# A fitted model's guesses for known or invented materials

formula	symmetry	case	theory	remark	result
CsInSb4	Fdd2	interstitial Cs	ML-DD-RSH-CAM	further charges may be stable	E(0/+) - E$_{VBM}$ 1.03 eV
tin in hexagonal close-packed cobalt at 800 K	-	-	ML-r2SCAN	-	free energy change per solute atom on segregation from the bulk to grain boundaries -0.55 eV
1L-SnSe/Pt (111)	-	-	ML-r2SCAN+rVV10	-	unrelaxed interfacial cleavage energy 1.91 J/m2
(110) La$_5$IrIn$_2$ surface	Pbam, orthorhombic	-	ML-r2SCAN+rVV10	-	workfunction 2.95 eV
SrCdAsF	P4/nmm	-	ML-HSE06 with spin-orbit coupling where it matters, averaged at 300 K, over all directions	-	⟨m$_h$*⟩ (HSE06) 0.48 m_0
LaScO$_3$/K$_{0.5}$Ag$_{0.5}$Ta$_{0.25}$Nb$_{0.75}$O$_3$ on a (001) NdGaO$_3$ substrate	-	-	an ML model of a dielectric-dependent hybrid + SOC	this method failed a lab check	valence-band edge of LaScO$_3$ above that of K$_{0.5}$Ag$_{0.5}$Ta$_{0.25}$Nb$_{0.75}$O$_3$ -0.39 eV
InP/InAlAs (In fraction 0.4375) on a (001) Si$_{0.90625}$Sn$_{0.09375}$ substrate	-	-	ML-HSE06 + SOC	this method failed a lab check	conduction-band edge of In$_{0.4375}$Al$_{0.5625}$As above that of InP 0.33 eV
Ti$_2$SnW	P6$_3$/mmc, hexagonal	-	ML-r2SCAN, quasi-harmonic to first order	-	r²SCAN orientation-averaged coefficient of linear thermal expansion at 300 K 7.7 10⁻⁶/K
a-Ta$_{0.49}$Si$_{0.25}$Ti$_{0.21}$Ga$_{0.05}$O$_{2.22}$	-	-	ML-r2SCAN+rVV10	a learned potential made the glass	formation energy relative to the pure elements -3.01 eV/atom
Sr$_2$CaAlGe$_2$	Ibam, orthorhombic	-	ML-r2SCAN	-	E$_{form}$ -0.58 eV/atom
a-ZrO$_2$ covered by Lu$_3$Nb	-	-	ML-r2SCAN	a learned potential made the glass; this method failed a lab check	WF_eff 3.57 eV
S dissolved in Cu at 750 K	-	-	ML-r2SCAN	-	free energy change per solute atom on segregation from the bulk to grain boundaries -0.95 eV
β-Al$_{1.5}$In$_{0.25}$Ga$_{0.25}$O$_3$/β-(Al$_{0.375}$Ga$_{0.625}$)$_2$O$_3$ on a ($\bar{2}$01) β-Al$_{0.5}$In$_{0.5}$GaO$_3$ substrate	-	-	an ML model of a dielectric-dependent hybrid + SOC	this method failed a lab check	valence-band edge of β-Al$_{1.5}$In$_{0.25}$Ga$_{0.25}$O$_3$ above that of β-Al$_{0.75}$Ga$_{1.25}$O$_3$ -0.14 eV
1L-phosphorene/Pt (110)	-	-	ML-r2SCAN+rVV10	-	unrelaxed interfacial cleavage energy 3.75 J/m2
(010) Hf$_2$NbIn surface	Cmcm, orthorhombic	-	ML-r2SCAN	-	workfunction 4.57 eV
amorphous As57Ti43 oxynitride with 7% N	-	-	an ML model of a learned potential	-	density (d) 3.94 g/cm3